Estimated by a model fitted to DFT

The Be-on-Si substitution and Zn substituting for Si side by side in 4H-SiC was studied in ML-predicted HSE06 (remark: shallow levels aren't counted), where its 0/-1 thermodynamic level below the CBM equals 2.7 eV. Interstitial Na next to interstitial Na in diamond cubic Si (Fd-3m) was studied in ML-predicted HSE06 (remark: shallow levels aren't counted), where its E_C − ε(+2/0) equals 0.16 eV. Sr on the Zr sublattice directly beside one Cu atom in an interstitial position in baddeleyite (ZrO2) was studied in surrogate HSE06 (remark: shallow levels aren't counted), where its distance of the +1/0 level below the conduction band equals 4.24 eV. The Re_Ga-Zn_Ga pair in zinc-blende GaAs was studied in ML-HSE06 (remark: shallow levels aren't counted), where its +1/0 transition level relative to the CBM (downward) equals 0.86 eV. Within ML-HSE06, a complex of In substituting for B and the H_i defect at nearest-neighbour separation in h-BN (remark: shallow levels aren't counted) is found to have a ε(+1/-1) measured down from the conduction band edge of 2.41 eV. Within surrogate HSE06, Li on Ga's site next to Y on Ga's site in beta-Ga2O3 (remark: shallow levels aren't counted) is found to have a distance of the 0/-1 level below the conduction band of 2.6 eV.